These calculated values have been blurred a little, so none is exact

polar orthorhombic HfO2, nearest-neighbour configuration of substitutional Al on the Hf site and Ta substituting for Hf by approximate HSE06 -> reaction energy gain for Al_Hf(-1) + Ta_Hf(0) → Al_Hf–Ta_Hf(-1) 0.15 eV
HfZrO4 (Pc), C_O-H_i pair, an ordered alloy by approximate HSE06 (remark: the host may rearrange around C_O–H_i(+7); C_O–H_i(+7) may not be converged; the host may rearrange around C_O(+6); C_O(+6) may not be converged) -> binding energy at E_F = the host's own trapped hole's level -0.75 eV
wurtzite GaN, Ca replacing a Ga atom paired with a Zn atom occupying a Ga site by approximate HSE06 -> binding energy associated with Ca_Ga(-1) + Zn_Ga(-1) → Ca_Ga–Zn_Ga(-2) -0.74 eV
β-Ga2O3, complex of the Sn_Ga substitutional defect and Al at a site normally held by Ga at nearest-neighbour separation by approximate HSE06 -> binding energy in the neutral charge state 0.07 eV
diamond cubic Si (Fd-3m), Ge occupying one Si site next to a single Te atom replacing Si by approximate HSE06 -> binding energy at E_F = the valence band's top 0.05 eV
4H-SiC, S on C's site next to Ti on Si's site by approximate HSE06 -> energy gain upon S_C(+1) + Ti_Si(0) → S_C–Ti_Si(+1) 1.58 eV